## stack of two MoMnTeO$_6$ monolayers
ML-r2SCAN+rVV10 results
remark: this method failed a lab check
interlayer separation energy: 0.541 J/m²

## stack of two Pd$_2$HfTe$_2$ monolayers
ML-r2SCAN+rVV10 results
remark: this method failed a lab check
interlayer separation energy: 0.381 J/m²

## stack of two SnTeS monolayers
ML-r2SCAN+rVV10 results
remark: this method failed a lab check
interlayer separation energy: 0.267 J/m²

## stack of two ReTe$_2$ monolayers
ML-r2SCAN+rVV10 results
remark: this method failed a lab check
interlayer separation energy: 0.338 J/m²